# Neural-network predictions for real and hypothetical materials (not calculations)

According to ML-r2SCAN meta-GGA, KSn2Sb2 (#166) has a resistivity ρ at 300 K of 80 uOhm cm.

According to ML-r2SCAN meta-GGA, RhPo2 (#205) has a resistivity ρ at 300 K of 47 uOhm cm.

At the ML-r2SCAN meta-GGA level, Sc3Ti4GeBC (P3m1) shows a predicted E_gap of 0.00 eV.

According to ML-r2SCAN+rVV10, monolayer BiOCl on TiN(100) has a work of separation without relaxation of 0.55 J/m2.

According to ML-r2SCAN meta-GGA, a Hf2Pd contact on 3C-SiC(100) has an energy per unit interface area of 1.30 J/m2.

According to ML-r2SCAN with HSE06 band edges, Zn on β-Ga2O3(001) (remark: this method failed a lab check) has an n-SBH of 0.69 eV.

According to ML-r2SCAN+rVV10 with HSE06 band edges, Al3Sc(111) on Zr-ended CaZrO3(010) (orthorhombic perovskite structure) has an n-SBH of 1.63 eV.

According to ML-r2SCAN meta-GGA, a Ta3Sn contact on Ge(100) has an energy per unit interface area of 0.80 J/m2.